Estimated by a model fitted to DFT

With ML-predicted HSE06, we obtain for a complex of Se on the O site and Y at a Hf site in monoclinic HfO2 (remark: shallow levels aren't counted) a thermodynamic +3/+1 level above the valence band of 1.41 eV.
With ML-HSE06, we obtain for Pt on Si's site next to interstitial Cu in Si-I (remark: shallow levels aren't counted) a transition level above valence band (0/-1) of 0.84 eV.
Calculations on Ba occupying one Al site immediately neighbouring Te on the O sublattice in θ-Al2O3 with surrogate HSE06 (remark: shallow levels aren't counted) yield a transition level above valence band (+3/+1) of 1.59 eV.
With ML-estimated HSE06, we obtain for the S-on-N substitution and the V_N defect on neighbouring sites in wurtzite GaN (space group P63mc) (remark: shallow levels aren't counted) an energy of the +2/+1 transition above the valence band top of 2.43 eV.